A fitted model's guesses for real and hypothetical materials:

## GaYPt₂ [Pmmn]
ML-r2SCAN meta-GGA results
plasma frequency: 4.7 eV

## AgGaNi [P3m1]
ML-r2SCAN meta-GGA results
plasma frequency: 6.5 eV